Estimated by a model fitted to DFT

[ML-predicted HSE06 hybrid DFT] low quartz (SiO₂), copper–lithium complex (Cuᵢ–Li(Si)) (remark: shallow levels aren't counted): (-/2-) CTL above the VBM = 4.37 eV
[surrogate HSE06 hybrid DFT] monoclinic HfO2 (P21/c), C on Hf's site next to Ca on Hf's site (remark: shallow levels aren't counted): (4-/6-) CTL above the VBM = 5.5 eV